compound & symmetry & system & theory & remark & result \\
\hline
amorphous Si29Te71 & - & - & ML-r2SCAN+rVV10 & a learned potential made the glass & density ρ 4.51 g cm⁻³ \\
junction between In$_{0.125}$Al$_{0.875}$As$_{0.375}$P$_{0.625}$ and In$_{0.5}$Al$_{0.5}$As$_{0.1875}$P$_{0.8125}$ (substrate: GaAs(001)) & - & - & ML-HSE06 + SOC & this method failed a lab check & conduction band offset ΔE$_{c}$ (positive if lower in In$_{0.125}$Al$_{0.875}$As$_{0.375}$P$_{0.625}$) 0.24 eV \\
crystalline NbZr deposited on amorphous ZrO$_{2}$, with 2 O/nm² at the interface & - & - & ML-r²SCAN & a learned potential made the glass & work of adhesion W$_{ad}$ for rigid separation 3.82 J/m2 \\
LiGaO$_{2}$ (010) (β-NaFeO2 type) with a Pt$_{3}$Sn (111) overlayer & - & - & ML-r2SCAN+rVV10 & this method failed a lab check & work of separation 1.43 J/m2 \\
hexagonal Mg (0001) contact on orthorhombic ZnSiN$_{2}$ (010), fit 2 & - & - & ML-r2SCAN+rVV10 with HSE06 band edges & this method failed a lab check & E$_{c}$ − E$_{F}$ at the interface 2.22 eV \\
TaPtGa & P21/m & - & ML-r²SCAN & - & incompressibility 206 GPa \\
crystalline Re$_{3}$Ti deposited on amorphous HfO$_{2}$ & - & - & ML-r²SCAN & a learned potential made the glass; this method failed a lab check & EWF 4.13 eV \\
amorphous Ti57B25Ni18 & - & - & ML-r²SCAN & a learned potential made the glass & density ρ 5.28 g cm⁻³ \\
single-layer MoS$_{2}$ on a Co (10$\bar{1}$0) electrode & - & - & ML-r2SCAN+rVV10 with HSE06 band edges & this method failed a lab check & E$_{c}$ − E$_{F}$ at the interface 0.68 eV \\
Bi$_{15}$Sc$_{16}$AlO$_{48}$ & No. 146 & - & ML-r²SCAN & - & enthalpy of formation -2.60 eV/atom \\
junction between AlGaSb (Al fraction 0.5) and AlGaSb (Al fraction 0.0625) (substrate: InP(001)) & - & - & ML-HSE06 + SOC & this method failed a lab check & conduction band offset ΔE$_{c}$ (positive if lower in Al$_{0.5}$Ga$_{0.5}$Sb) -0.01 eV \\
amorphous Ge$_{0.11}$Si$_{0.14}$Sb$_{0.19}$Se$_{0.56}$ & - & - & an ML model of a learned potential & - & density ρ 4.26 g cm⁻³ \\
Al$_{8}$Se$_{3}$S$_{4}$ & No. 12 & - & ML-r²SCAN & - & enthalpy of formation -0.78 eV/atom \\
amorphous Si$_{0.36}$Te$_{0.43}$S$_{0.21}$ & - & - & ML-r²SCAN & a learned potential made the glass & ε(0) 8.3 \\
amorphous Ge$_{0.06}$Te$_{0.7}$Se$_{0.24}$ & - & - & ML-r2SCAN with HSE06's shift & a learned potential made the glass; this method failed a lab check & estimated optical gap E$_{opt}$ from Tauc extrapolation 0.63 eV \\
Ca$_{0.69}$Co$_{0.23}$La$_{0.03}$B$_{0.05}$ glass & - & - & ML-r²SCAN & a learned potential made the glass; the modulus is about 15% above a fully relaxed glass's & elastic modulus (E) 22.3 GPa \\
Sc$_{4}$Nb$_{4}$GaAgS$_{8}$ & No. 160 & (11$\bar{2}$0) surface plane & ML-RPBE & - & adsorption energy of atomic hydrogen at the GGA-RPBE level -0.55 eV \\
ZrO$_{2}$ (001) (tetragonal zirconia structure) with a Rh (001) overlayer & - & - & ML-r2SCAN+rVV10 with HSE06 band edges & - & E$_{c}$ − E$_{F}$ at the interface 1.82 eV \\
Sn$_{10}$H$_{12}$O$_{2}$S$_{4}$Pu & No. 2 & - & ML-r2SCAN+rVV10 & - & conduction-band effective mass 10.0 m_0 \\
Ca2La2AlCo4SiC2 & Immm & (010) surface & ML-r²SCAN & - & vacuum work function 2.97 eV \\
K3Sr5Sc2Te9Au5 & P4/mmm & - & ML-r2SCAN+rVV10 & - & incompressibility 38.2 GPa \\
CuAu(101) on ZrO2(001) (baddeleyite structure) & - & - & ML-r2SCAN+rVV10 with HSE06 band edges & - & E$_{c}$ − E$_{F}$ at the interface 1.46 eV \\
RuPSe & No. 14 & (100) surface plane, from the bulk band edges & ML-r²SCAN & - & ionization potential (IP) 5.28 eV \\
SrCu3Pt6O16 & C2/m & - & ML-r2SCAN+U & - & estimated energy gap 0.88 eV \\